Estimated by a model fitted to DFT

TaNi2 (001) on a bixbyite-type Pr2O3 (100) substrate | ML-estimated r2SCAN+rVV10 (remark: this method failed a lab check: work of separation) | separation work 1.62 J m⁻²
P21/m Pt6Si5(001) on R-3m B6As(01-12) | ML-estimated r2SCAN+rVV10 (remark: this method failed a lab check: work of separation) | separation work 2.84 J m⁻²